Estimates, from a fitted model

Columns: ML-estimated linear coefficient of thermal expansion [10⁻⁶/K]; ML-estimated formation enthalpy per atom [eV per atom]; ML-estimated melting point [K]
Mg3Ta | 14 0.09 1245
NbDySr2O6 | 9 -3.4 2679
Ga0.96Fe1.04O3 (Pna21) | 9 -1.9 1658
TmAl0.05Zn1.95 | 16 -0.45 1310
CaCu1.73Ag0.02P2 | 16 -0.68 1409
AgKS3Sn | 22 -0.71 897
La0.005Er0.005Mg3.49Bi2 (P-3m1) | 23 -0.30 1012
Ti6PAu2 (P-62m) | 11 -0.60 1857